1. monoclinic CdLi2S2Se2Si [Pc, #7], (010)-oriented surface: ML-r²SCAN ionisation energy 6.16 eV
2. orthorhombic N4SrTa2 [Pmm2, #25], (010)-oriented surface: ML-r²SCAN ionisation energy 4.17 eV